Estimates, from a fitted model

# ML-estimated band gap [eV]; ML-estimated bulk modulus [gigapascals]; ML-estimated melting point [K]; ML-estimated characteristic Debye temperature [K]; ML-estimated thermal conductivity [W/(m K)]
CaLa2B8.5Ga1.5O19: 6.4 135 1443 590 3.30
NaLi3Hg3P4O15: 4.1 72 1001 330 1.69
Tm0.85Ho0.15OBr: 5.3 47.9 1663 230 2.63
Cs2SeI6: 1.3 12.3 714 100 0.416
NaTbSe2: 3.0 40.7 1698 250 2.53
Eu0.99Ca0.01F3: 4.6 84 1383 330 2.65
AgGa3Sb2Te2: 0.59 49.3 973 220 2.20
Cu2Si0.98Sn0.02Se3: 1.6 72 1070 270 1.39